Compound; System; Method; Remark; Result
Mo; isolated Al impurity; ML-r2SCAN; -; impurity solution energy relative to its pure element -0.7 eV
KNbO3–Ba0.5Sr0.5TiO3 heterointerface on BiGa0.75In0.25O3(001); -; an ML model of a dielectric-dependent hybrid+SOC; this method failed a lab check; band offset VBM(KNbO3) − VBM(Ba0.5Sr0.5TiO3) -0.3 eV